Approximate values from a learned model for materials that may not exist (not simulated directly):

Hf₂₇.₁La₃.₅Ba₃.₂Al₁.₄O₆₄.₈ glass | ML-r²SCAN with HSE06's shift (remark: a learned potential made the glass; this method failed a lab check) | estimated Tauc gap: 5.54 eV
a-Hf$_{0.43}$Ba$_{0.42}$P$_{0.15}$O$_{1.655}$ | ML-r²SCAN with HSE06's shift (remark: a learned potential made the glass; this method failed a lab check) | estimated Tauc gap: 5.54 eV
LiGaSn$_{2}$S$_{6}$ [No. 15] | ML-r²SCAN+rVV10 (remark: without LO-TO splitting) | highest Γ-point phonon frequency: 424 cm⁻¹
rhombohedral Bi$_{2}$Te$_{2}$Se(0001) grown on tetragonal CuInS$_{2}$(101) | ML-r²SCAN+rVV10 with HSE06 band edges | valence band discontinuity ΔE$_{v}$ (positive if higher in the film): 0.08 eV